Estimated by a model fitted to DFT

Within ML-HSE06, La on Zr's site next to interstitial Zr in monoclinic ZrO2 (P21/c) (remark: shallow levels aren't counted) is found to have an acceptor ionization energy (0/−) of 4.71 eV.